Machine-learning estimates

At the ML-r²SCAN level, AlSnPbF9 (#156) shows a G of 25.0 GPa.

At the ML-r²SCAN level, Ta2Ti8Cr14Ga7B19C8 (C2) shows a formation energy of -0.51 eV atom⁻¹.

According to ML-r²SCAN+D3, amorphous Se0.48Te0.32Ga0.13Al0.07 (remark: a learned potential made the glass) has an estimated Eg excluding tail states of 1.11 eV.

According to ML-r²SCAN+rVV10 with HSE06 band edges, Pm-3n Nb3Ge(111) on I41/amd NbBO4(100) (remark: this method failed a lab check) has a Schottky barrier to the conduction band of 0.48 eV.

At the ML-r²SCAN level, Ba3Si2ZrO9 (#164) shows a G of 108 GPa.

According to ML-HSE06 + spin-orbit coupling, an AlGaSb (87.5% Al)/GaAsSb (25% Sb) heterostructure, strained to GaSb (001) (remark: this method failed a lab check) has a hole barrier from Al0.875Ga0.125Sb into GaAs0.75Sb0.25 of -0.24 eV.

According to ML-r²SCAN+rVV10, Sb2As4Au5S2Cl5 (P4/nmm) has a formation energy of -0.35 eV atom⁻¹.

At the ML-HSE level, the point defect Sr(i) in SrMg2Sb2 (#164) (remark: further charges may be stable) shows a (+/0) level relative to the valence band maximum of 1.48 eV.